Surrogate-model predictions for known or invented materials:

[ML-r2SCAN meta-GGA] GaSbO4 (space group I41md): r²SCAN bandgap excluding SOC = 1.8 eV
[ML-r2SCAN+rVV10] Rh(001)/KCl(110) (remark: this method failed a lab check): wetting angle = 142 degrees
[ML-r2SCAN meta-GGA] AgCd15O8Te8 (space group C2): volume = 24 Å3/atom
[ML-r2SCAN+rVV10] Ga₂NiAgTe₂Se₃S (space group #5): energy offset between the first and second valence bands = 0.17 eV
[ML-r2SCAN+U and HSE06] BaCr2RuO6 (space group Cmcm): electronic dipole polarizability = 18 Å³ per formula unit
[ML-r2SCAN meta-GGA] La₃Zr₃NbNi₁₄Sn₃ (space group #75): universal anisotropy index (5G_V/GR + KV/KR − 6) = 0.4
[ML-r2SCAN shifted to the HSE06 gap] NaSr₂ReO₆ (space group #14): photon energy at which the direct absorption coefficient reaches 1 μm⁻¹ = 3.8 eV
[ML-r2SCAN meta-GGA] BaCo₃Si₂ (space group #191): ε″ (interband, 3 eV) = 9
[ML-r2SCAN meta-GGA] LaSiPdGe₂ (space group #119): fraction of incident sunlight absorbed by an opaque specimen = 40 %
[ML-r2SCAN meta-GGA] W₈CO₄N₃ (space group #166): plasmonic figure of merit −ε′/ε″ at 633 nm = 0.0
[ML-r2SCAN+U] PtYInTcO₆ (space group #4): ρ = 8.1 g cm⁻³
[ML-r2SCAN shifted to the HSE06 gap] SrZn(SO₄)₂ (space group #147): refractive index along the c axis at 589 nm = 1.7